# Surrogate-model predictions (not calculations)

With ML-r²SCAN, we obtain for CoRh2Be (#36) a G of 93 GPa.

Calculations on the ZnO(0001)–V3Ir interface with ML-r2SCAN with HSE06 band edges (remark: this method failed a lab check) yield an n-type Schottky barrier height of -0.71 eV.

Calculations on ZnNi3B4O10 (P1) with ML-HSE yield a high-frequency dielectric constant of 3.21.

With ML-HSE06 + SOC, we obtain for the GaSb0.4375As0.5625/In0.6875Al0.125Ga0.1875As interface, strained to In0.3125Ga0.6875Sb (001) (remark: this method failed a lab check) a CBO (In0.6875Al0.125Ga0.1875As relative to GaAs0.5625Sb0.4375) of -0.16 eV.

Calculations on BiAlF6 (#148) (temperature: 300 K) with ML-r²SCAN yield an isotopically pure κ_ph of 2.44 W/(m·K).

With ML-r2SCAN+rVV10 with HSE06 band edges, we obtain for P-4m2 Si3Ge(210) [diamond structure (310)] on F-43m TiNiSn(110) a VBO (Si3Ge relative to TiNiSn) of 0.31 eV.

Calculations on a largely disordered Al3Hf/a-ZrO2 gate stack with ML-r²SCAN (remark: a learned potential made the glass; this method failed a lab check) yield an eWF of 3.65 eV.

Calculations on F on Se's site in ScPSe3S (P-1) with ML-r2SCAN+rVV10 with HSE06 band edges (remark: further charges may be stable) yield a (+1/0) donor level above the valence band of 0.88 eV.

Calculations on Sr2Ni6P5 (#166) with ML-r²SCAN yield an unscreened plasma frequency of 3.95 eV.

With ML-r²SCAN, we obtain for Ca2Al4InGa2Cu(10-13) (#187) a γ_surf of 0.88 J/m^2.

With ML-r2SCAN+rVV10, we obtain for amorphous Sb12Te74Se14 (remark: a learned potential made the glass) a per-atom formation energy of 0.07 eV/atom.

Calculations on the Y0.5Bi0.5Al0.25In0.75O3/KTaTe3 interface, strained to CaHfO3 (001) with an ML model of a dielectric-dependent hybrid + SOC (remark: this method failed a lab check) yield a VBO (Y0.5Bi0.5Al0.25In0.75O3 relative to KTaTe3) of 0.47 eV.